Approximate values: calculated results with some random noise added.

According to approximate PBE0, the E(3-/4-) - E_VBM for Zn on Al's site next to a vacancy of Al in α-Al2O3 (R-3c) (remark: Zn_Al–v_Al(-4) may not be converged; Zn_Al–v_Al can rearrange into a lower defect) equals about 2.76 eV.
For Na on Zn's site next to S on O's site in wurtzite ZnO (P63mc), the E(+/-) - E_VBM at the approximate HSE06 level of theory is about 1.20 eV.
Density functional theory with approximate r2SCAN puts the E(0/2-) - E_VBM for the H-H pair (H(i)–H(i)) in alpha-CaF2 at 7.47 eV.
The approximate HSE06 with spin–orbit coupling prediction for the CBM of In0.375Al0.625P relative to Al0.5Ga0.5As0.625P0.375 of the Al0.5Ga0.5As0.625P0.375/InAlP (37.5% In) interface (substrate: GaAs(001)) is about -0.04 eV.
For a vertical In2Se3-oct/germanium monosulfide heterostructure of monolayers (remark: unreliable, as it has next to no gap), the approximate r²SCAN+rVV10 with HSE06 band edges CBM of In2Se3-oct relative to GeS is about -1.67 eV.
The predicted metastable E(4+/3+) - E_VBM for an oxygen divacancy (VO–VO) in ZnO (zinc oxide) (remark: v_O–v_O(+4) may not be converged), using approximate HSE06, is 1.20 eV.
For Ni alloyed with Pb (T = 900 K), approximate r2SCAN gives the grain boundary segregation free energy as -1.05 eV.
Evaluating the CBM of Mo0.5W0.5S2 relative to ZrS2 for a vertical Mo0.5W0.5S2/zirconium disulfide heterostructure of monolayers with approximate r²SCAN+rVV10 with HSE06 band edges gives 1.11 eV.
Within the approximate HSE06 approximation, the impurity segregation energy (interface minus bulk GaAs) for substitutional O on the As site at the Al0.5Ga0.5As/GaAs(001) interface (1.56×10¹⁴ atoms/cm²) takes the value about -1.1 eV.
For the interface segregation energy E_seg with respect to bulk Si of Al in place of Ge or Si at the interface of Si0.75Ge0.25 on Si(110) (1.19×10¹⁴ per cm²) (remark: the alloy is an ordered stand-in), approximate HSE06 yields -0.2 eV.
At the approximate PBE0 level, the E(-/2-) - E_VBM for the Ca-vacancy pair (CaAl–VAl) in sapphire (Al2O3) (remark: Ca_Al–v_Al(-1) can rearrange into a lower defect; Ca_Al–v_Al can rearrange into a lower defect) is 2.4 eV.
Based on approximate HSE06, the metastable E_CBM - E(2+/+) for the N-Na pair (NO–NaZn) in ZnO (zinc oxide) is estimated at about 1.0 eV.
The CBM of In0.6875Ga0.3125As relative to In0.75Ga0.25P that approximate HSE06 with spin–orbit coupling assigns to In0.75Ga0.25P/In0.6875Ga0.3125As on InP(001) is -0.5 eV.
Going by approximate r2SCAN, the upper limit on E_mig for 3D diffusion for Zr(i) migration in zircon-type HfSiO4 (+4 charge state) should be about 1.81 eV.
For Cr migration by the vacancy mechanism in Nb (Im-3m, bcc, on Nb's site, paired with a vacancy of Nb), approximate r2SCAN gives the migration energy (Em) for three-dimensional transport as 0.8 eV.
